Surrogate-model predictions

P-43m Cu3VS4(100) on Immm Rb2PtS2(001) was studied in ML-estimated r2SCAN+rVV10, where its work of separation equals 1.07 J/m². TaN (10-10) (P-6m2) with an orthorhombic Nb2C (011) overlayer was studied in ML-estimated r2SCAN+rVV10, where its work of separation equals 2.24 J/m². Within ML-estimated r2SCAN+rVV10, cubic BaSe (100) with a tetragonal Ni2B (101) overlayer (remark: this method failed a lab check: work of separation) is found to have a work of separation of 1.17 J/m². tetragonal PtS (001) with a fcc Pt (100) overlayer was studied in ML-estimated r2SCAN+rVV10 (remark: this method failed a lab check: work of separation), where its work of separation equals 2.33 J/m². Pb(001) on KCl(001) (rock salt structure) was studied in ML-estimated r2SCAN+rVV10 (remark: this method failed a lab check: a work of adhesion's change between two substrates), where its work of separation equals 0.23 J/m². cubic Ge (111) with a tetragonal MgF2 (110) overlayer was studied in ML-estimated r2SCAN+rVV10, where its work of separation equals 0.52 J/m². Within ML-estimated r2SCAN+rVV10, tetragonal BaMoO4 (101) with a fcc Rh (100) overlayer (remark: this method failed a lab check: work of separation) is found to have a work of separation of 0.88 J/m². cubic Si (100) with a cubic YMg (100) overlayer was studied in ML-estimated r2SCAN+rVV10 (remark: this method failed a lab check: work of separation), where its work of separation equals 4.42 J/m². P4/mbm V3B2(201) on P63/mcm Sc5Si3(10-10) was studied in ML-estimated r2SCAN+rVV10, where its work of separation equals 4.17 J/m². cubic Ir (111) with a cubic LaPt2 (100) overlayer was studied in ML-estimated r2SCAN+rVV10, where its work of separation equals 3.47 J/m². marcasite-type NiSb2 (010) with a L12 VRh3 (100) overlayer was studied in ML-estimated r2SCAN+rVV10, where its work of separation equals 3.19 J/m². Within ML-estimated r2SCAN+rVV10, cubic GaAs (111)B with a trigonal HfTe2 (0001) overlayer (remark: this method failed a lab check: work of separation) is found to have a work of separation of 0.43 J/m². tetragonal CoPt (001) with a cubic V3Si (100) overlayer was studied in ML-estimated r2SCAN+rVV10, where its work of separation equals 4.67 J/m². a TiN (001) coating on scheelite-structured BaWO4 (001) was studied in ML-estimated r2SCAN+rVV10 (remark: this method failed a lab check: a work of adhesion's change between two substrates), where its work of separation equals 0.78 J/m². Pm-3m ZrRh3(110) on Pnma Sr3SiO(100) was studied in ML-estimated r2SCAN+rVV10 (remark: this method failed a lab check: work of separation), where its work of separation equals 2.55 J/m². cubic KZnF3 (100) with a tetragonal Ta2Si (101) overlayer was studied in ML-estimated r2SCAN+rVV10 (remark: this method failed a lab check: work of separation), where its work of separation equals 1.39 J/m².